Estimates for ideal, clean interfaces

Q: What does estimated r²SCAN+rVV10 give for the trigonal Ti6O(0001)/cubic Pd13Te3(111) interface?
A: The work of separation is 4.5 J/m2.

Q: What does estimated r²SCAN+rVV10 give for the cubic RuAl(100)/hexagonal Zr3Al3C5(0001) interface?
A: The work of separation is 4.9 J/m2.

Task: estimate the estimated r²SCAN+rVV10 result for the tetragonal NbP(001)/cubic MgSe2(100) interface (remark: this method failed a lab check: work of separation).
Answer: work of separation 3 J/m2

Task: estimate the estimated r²SCAN+rVV10 result for the monoclinic Ni3Sn4(001)/hexagonal Cr2AlC(0001) interface.
Answer: work of separation 3.6 J/m2